SrCaN [R3m, #160] | ML-r²SCAN | ρ(300 K): 11 μΩ-cm
MoGaAl2 [I4/mmm] | ML-r²SCAN | ρ(300 K): 15 μΩ-cm
TaZr2AlC2 [P6_3/mmc, #194] | ML-r²SCAN | ρ(300 K): 22 μΩ-cm
Tb2Lu4Ga15Ni9 [Fm-3m, #225] | ML-r²SCAN | ρ(300 K): 45 μΩ-cm
HfGe4 [P4/mcc, #124] | ML-r²SCAN | ρ(300 K): 32 μΩ-cm
SrCuSn [R3, #146] | ML-r²SCAN | ρ(300 K): 68 μΩ-cm
Ca2IrZn [Fm-3m, #225] | ML-r²SCAN | ρ(300 K): 16 μΩ-cm
Zr3BiO [Cmcm, #63] | ML-GGA-PBEsol | ρ(300 K): 71 μΩ-cm
Nb4N5 [I4/m, #87] | ML-r²SCAN | ρ(300 K): 80 μΩ-cm
Ba4Ag3Al [Pmm2, #25] | ML-r²SCAN | ρ(300 K): 85 μΩ-cm
Ta3Sb [Pm-3n] | ML-PBEsol with spin–orbit coupling | ρ(300 K): 73 μΩ-cm
BaCa7N4 [P2_1/m, #11] | ML-r²SCAN | ρ(300 K): 35 μΩ-cm